{"formula": "triclinic Mg2Mn3Co5O10", "sg": "P1", "case": "Co vacancy (V(Co)) diffusion, ion charge: 3, path: the easiest", "xc": "ML-r2SCAN on a learned potential's paths", "migration barrier Em [eV]": 1.00}
{"formula": "YLuTaNbS8", "sg": "Cmc21", "case": "S migration by the vacancy mechanism, charge: -2, path: the easiest", "xc": "ML-HSE06 on a learned potential's paths", "migration barrier Em [eV]": 1.08}
{"formula": "rhombohedral ZnCoO2", "sg": "R-3m", "case": "Zn vacancy (V(Zn)) diffusion, ion charge: 1, path: the easiest", "xc": "ML-r2SCAN on a learned potential's paths", "migration barrier Em [eV]": 0.52}
{"formula": "orthorhombic LaLuO3", "case": "La vacancy (V(La)) diffusion, ion charge: 3, path: the easiest", "xc": "ML-HSE06 on a learned potential's paths", "migration barrier Em [eV]": 3.23}
{"formula": "monoclinic ordered Ba1.5Sr0.5Ge", "sg": "P2_1/m", "case": "Ge vacancy (V(Ge)) diffusion, path: the easiest", "xc": "ML-r2SCAN on a learned potential's paths", "migration barrier Em [eV]": 1.67}
{"formula": "orthorhombic Sr4RhCu3", "sg": "Pmm2", "case": "interstitial Rh diffusion, path: the easiest", "xc": "ML-r2SCAN on a learned potential's paths", "migration barrier Em [eV]": 0.62}
{"formula": "cubic YPt3", "sg": "Pm-3m", "case": "interstitial Pt diffusion, path: the easiest", "xc": "ML-r2SCAN on a learned potential's paths", "migration barrier Em [eV]": 0.68}
{"formula": "LaPdGe", "sg": "P63/mmc", "case": "La migration by the vacancy mechanism, path: the easiest", "xc": "ML-r2SCAN on a learned potential's paths", "migration barrier Em [eV]": 1.73}